Approximate values from a learned model for possibly hypothetical materials (not simulated directly).

Cu3GeMn2 in P63/mmc, No. 194, (20-21) surface plane
functional: ML-r2SCAN
γ_surf: 1.51 J m-2

Al2P4Sr3 in C2/c, No. 15, Ti_Al defect
functional: ML-r2SCAN with HSE06 band edges
remark: further charges may be stable
(0/-) level relative to the valence band maximum: 1.77 eV

AsCaSbSr2 in P3m1, No. 156, temp. 300 K
functional: ML-r2SCAN+rVV10
lattice thermal conductivity without isotope scattering: 1.52 W/m-K

amorphous Al69Hf26Nb5 oxide
functional: ML-r2SCAN+rVV10
remark: a learned potential made the glass
ρ: 5.32 g cm⁻³

amorphous Mg57Si37Cu6 oxide
functional: ML-r2SCAN+rVV10
remark: a learned potential made the glass
formation energy E_f: -2.92 eV per atom

a-Ga10As39Sb19Se32 (at.%)
functional: an ML model of a learned potential
ρ: 5.00 g cm⁻³

Os3Ag–amorphous HfO2 interface
functional: ML-r2SCAN
remark: a learned potential made the glass; this method failed a lab check
effective gate work function φ_m,eff: 4.13 eV

sodium hafnate (Na2HfO3) in C2/c, No. 15, (13-3) surface plane
functional: ML-r2SCAN
VBM depth below vacuum: 5.03 eV

NZnZr in I4/mmm, No. 139, (001) surface plane
functional: ML-r2SCAN
work function Φ: 3.78 eV

F8La2LiTl in Cmcm, No. 63
functional: ML-r2SCAN
effective mass of electrons: 2.46 m_e

NaGeS3 in P21/c
functional: ML-HSE06
clamped-ion dielectric permittivity ε(∞): 4.41

Ir(110)/monolayer WS2 contact
functional: ML-r2SCAN+rVV10
unrelaxed work of separation W_sep: 1.76 J m-2

Ag2Pt2Y5 in Cmce, No. 64
functional: ML-r2SCAN
ħω_p: 2.28 eV

P-3m1 ZrSe2(0001) on P63/mmc Re(0001)
functional: ML-r2SCAN+rVV10
remark: this method failed a lab check
interface separation energy: 1.47 J m-2

tetragonal TaMoN(001) grown on rhombohedral Ba3As2O8(0001)
functional: ML-r2SCAN+rVV10
remark: this method failed a lab check
interface separation energy: 0.54 J m-2

CaCu2O3 in Cmmm, (001) surface
functional: ML-r2SCAN+U
VBM depth below vacuum: 2.56 eV